Predictions of a model fitted to DFT for real and hypothetical materials (not first-principles results).

ML-r²SCAN with HSE06 band edges run on Hf3Ni4Bi2Sb2 (I-42m), Sb on Hf's site (remark: further charges may be stable) finished: (+1/0) level relative to the valence band maximum = 0.5 eV
ML-r²SCAN+rVV10 run on Bi (R3̄m), dilute-limit V incorporation finished: solution energy relative to the elemental solute = 1.7 eV
ML-DFT-r2SCAN run on AgMg₂ScS₄ (I4̄2m), single Ag ↔ Mg site swap, charge: 0 finished: site-exchange energy for two neighboring atoms = 0.4 eV
ML-DFT-r2SCAN run on K₂AgF₆ (P4mm) finished: electron effective mass m* = 5 m_0
ML-DFT-r2SCAN run on Sc2Ga10CuSi2N15 (P-1) finished: electron effective mass m* = 0.3 m_0
ML-r²SCAN+rVV10 with HSE06 band edges run on BiOI monolayer on a Sn(100) electrode (remark: this method failed a lab check) finished: n-type Schottky barrier height = -0.3 eV
ML-DFT-HSE06 run on YNiIO6 (P312) finished: high-frequency relative permittivity = 3.7
ML-r²SCAN+rVV10 run on LuCuCdZnTe4 (R3m) finished: electron effective mass m* = 0.5 m_0
ML-r²SCAN+rVV10 with HSE06 band edges run on YF₃(010) covered by LaCuO₃(112̄0) (remark: this method failed a lab check) finished: n-type Schottky barrier height = 5.4 eV
ML-DFT-HSE06 run on Ga₂AsP (R3m), Co replacing P (Co_{P}) (remark: further charges may be stable) finished: (0/−1) level relative to the valence band maximum = 0.3 eV
ML-DFT-r2SCAN run on Hf₃ScSb₃Mo₂C₃ (C2/c) finished: plasma energy ħω_p = 2.9 eV
ML-DFT-HSE06 run on K2Ni3F8 (P21/c) finished: predicted band gap = 6.0 eV
an ML model of the study of a defect (r²SCAN+rVV10, against HSE06's band edges) run on Mg₅TiGa₆SeO₁₅ (P1), interstitial H atom (Hᵢ) (remark: further charges may be stable) finished: defect formation energy E_f (E_F at midgap, most favorable chemical potentials) = 0.5 eV
ML-DFT-r2SCAN run on HfSiO₄ with a crystalline W₃Ir overlayer (remark: a learned potential made the glass) finished: work of adhesion W_ad for rigid separation = 1.9 J/m^2
ML-DFT-r2SCAN run on amorphous Ir40Pb32Ta28 oxide (remark: a learned potential made the glass) finished: static k value = 19
ML-DFT-r2SCAN run on Ca₄Nb₂O₉ (P1) finished: m_h = 11 m_0
ML-r²SCAN+rVV10 run on Cu(111)/Mo₂C(101) (ζ-Fe2N structure) stack (remark: this method failed a lab check) finished: work of separation = 3.3 J/m^2
ML-r²SCAN with HSE06 band edges run on Cu₂Ga₂SeS₃ (C2), interstitial H atom (Hᵢ), under the most favorable growth conditions for the defect (remark: further charges may be stable) finished: formation energy with the Fermi level at midgap = 2.0 eV
ML-r²SCAN, quasi-harmonic to first order run on La₅Sn₃ (P6₃/mcm) finished: r²SCAN orientation-averaged coefficient of linear thermal expansion at 300 K = 11 ppm/°C
ML-r²SCAN+rVV10 run on Hg3Te2S (Cmc21) (remark: without LO-TO splitting) finished: highest-frequency Γ mode without LO–TO splitting = 252 cm-1
ML-r²SCAN, from the Fermi surface run on BaSi₂ (Fd3̄m) finished: average Drude plasma frequency = 4.0 eV
ML-DFT-r2SCAN run on Nb₂NiInN (P4/mmm) finished: formation enthalpy = -0.5 eV per atom
ML-r²SCAN+rVV10 with HSE06 band edges run on h-BN monolayer on a ZrN(100) electrode (remark: this method failed a lab check) finished: n-type Schottky barrier height = 0.7 eV
ML-DFT-r2SCAN run on NaCu₂NiSb₄ (R3̄m) finished: predicted band gap = 0.0 eV
ML-r²SCAN+U run on (101̄) CsRb₃V₄O₁₂ surface (P1) finished: γ_surf = 0.3 J/m^2
ML-DFT-r2SCAN run on (261̄) Pd₈Pt₂Sb surface (C2/m) finished: CO adsorption energy using the regularized-restored SCAN (r²SCAN) functional = -2.2 eV
ML-DFT-r2SCAN run on ZrO₂ with a crystalline Al₃W overlayer (remark: a learned potential made the glass) finished: work of adhesion W_ad for rigid separation = 2.3 J/m^2
ML-DFT-HSE06 run on ThHf₂S₆ (Pbcn) finished: total (electronic + ionic) dielectric constant = 22
ML-DFT-r2SCAN run on CaBiO₂I (Cmcm) finished: compression modulus = 43 GPa
an ML model of a dielectric-dependent hybrid with spin–orbit coupling run on NaTa0.25Nb0.75O3/CaHfO3 on K0.5Ag0.5NbO3(001) (remark: this method failed a lab check) finished: band offset VBM(NaTa₀.₂₅Nb₀.₇₅O₃) − VBM(CaHfO₃) = 0.4 eV
ML-DFT-r2SCAN run on (011) Sr₂Zn₃ surface (Immm) finished: E_vac − E_F = 2.5 eV
ML-DFT-r2SCAN run on SiO₂ with a Ti₃Nb overlayer (remark: a learned potential made the glass; this method failed a lab check) finished: gate electrode EWF = 3.8 eV